Values estimated by a neural network for materials that may not exist (not first-principles results)

glassy Ta2O5–SrO–ZrO2–TeO2 (43.9 mol% Ta2O5, 43.2 mol% SrO, 5.8 mol% ZrO2, 7.2 mol% TeO2) / ML-r2SCAN+rVV10 (remark: a learned potential made the glass) / mass density: 6.75 g/cm³